Machine-learning estimates for known or invented materials.

[ML-r2SCAN] GaMgLiF6 (space group R-3m): electron effective mass = 0.62 m0
[ML-r²SCAN+rVV10 with HSE06 band edges] film of SnS2(0001) [P-3m1] on LaAlO3(11-20) [R-3c]: valence-band edge of the film above that of the substrate = 0.21 eV
[ML-r2SCAN] La6MgAl2Ni3Te4P6 (space group P1): enthalpy of formation = -1.31 eV/atom
[ML-r²SCAN and HSE06] NiSb2Se4 (space group C2/m): high-frequency relative permittivity = 12.2
[ML-r²SCAN+rVV10] C14H16CdCl4O2 (space group P21/c): electron effective mass = 4.2 m0
[ML-r²SCAN with HSE06 band edges] In2SnZrO7 (space group C2), missing oxygen atom, at the defect's most favorable μ limit (remark: further charges may be stable): formation energy for E_F in the middle of the band gap = -0.53 eV
[ML-HSE06] CaAl2ThO6 (space group Pmn21): predicted E_g = 6.43 eV
[ML-r2SCAN] Ir2MnNa2S6 (space group C2/c): shear modulus = 30.4 GPa
[ML-r²SCAN+rVV10] Mg35Se (space group P-6m2), neutral missing selenium atom, in the selenium-rich limit: E_f = 3.13 eV
[ML-HSE06] InAlAu5 (space group Cmcm): predicted E_g = 0.00 eV
[ML-r²SCAN+rVV10] (111) BiCo4SiAs2 surface (space group Pm): surface energy σ = 1.36 J/m²
[ML-r²SCAN+rVV10] (100) ordered Zn0.5Cd0.5Te surface (space group Pna21): ionization potential (IP) = 5.50 eV
[ML-r²SCAN+rVV10] BaCl2(100) [Pnma] deposited on LiRhO2(0001) [R-3m] (remark: this method failed a lab check): work of interfacial separation = 0.49 J/m²
[ML-r²SCAN+rVV10] Ca(001) deposited on BN(0001) (layered boron nitride structure) (remark: this method failed a lab check): work of separation (WoS) = 0.27 J/m²
[ML-r²SCAN+rVV10] FeTe2 bilayer (remark: this method failed a lab check): interlayer separation energy = 0.446 J/m²
[ML-r2SCAN] (101) Sn4PdBa surface (space group Pmma): work function = 3.55 eV
[an ML model of the study of a defect (r²SCAN, against HSE06's band edges, with one trapped carrier's self-interaction removed)] CdZnSi2P4 (space group I-4), vanadium dopant on a silicon site (remark: further charges may be stable): formation energy of the defect with the Fermi level at mid-gap, under growth conditions that favour it = 1.45 eV
[ML-r²SCAN+rVV10] Ge3As2Se2S4 (space group R-3m): hole eff. mass = 0.277 m0
[ML-r2SCAN] Li3Pu2ThSe6 (space group C2/m): predicted E_g = 0.00 eV
[ML-r2SCAN] crystalline MoRe in contact with a-HfO2 (remark: a learned potential made the glass; this method failed a lab check): WF_eff = 4.19 eV
[ML-r²SCAN+rVV10] amorphous In23Ge58S19 (remark: a learned potential made the glass): ρ = 5.25 g/cm³
[ML-r²SCAN+rVV10] Ag(111) on SiO2(111) (α-cristobalite structure) (remark: this method failed a lab check): work of separation (WoS) = 0.56 J/m²
[an ML model of a learned potential] a-(SiO2)0.837(Ta2O5)0.087(TiO2)0.076: ρ = 3.00 g/cm³
[ML-r2SCAN] amorphous Te24Sb10S66 (remark: a learned potential made the glass): dielectric constant κ (static) = 15.1